{"formula": "C13H9IN2O2", "sg": "P2_1", "xc": "ML-r2SCAN+rVV10", "mean electron mass [m_e]": 7.1}
{"formula": "LaScFeO4", "sg": "Pnma", "xc": "ML-r2SCAN+U", "mean electron mass [m_e]": 1.57}
{"formula": "Ba3Th2HfN6", "sg": "C2/m", "xc": "ML-r2SCAN", "mean electron mass [m_e]": 0.34}
{"formula": "AcNd3O4F4", "sg": "R-3m", "xc": "ML-r2SCAN", "mean electron mass [m_e]": 1.17}
{"formula": "Gd2UTaAl2O10", "sg": "Cmc21", "xc": "ML-r2SCAN", "mean electron mass [m_e]": 5.5}
{"formula": "AuAlSeS", "sg": "P4/mmm", "xc": "ML-r2SCAN", "mean electron mass [m_e]": 0.29}
{"formula": "AlSe2", "sg": "P-1", "xc": "ML-r2SCAN+rVV10", "mean electron mass [m_e]": 0.45}
{"formula": "Sr2CaIrO6", "sg": "Cmcm", "xc": "ML-r2SCAN", "mean electron mass [m_e]": 1.31}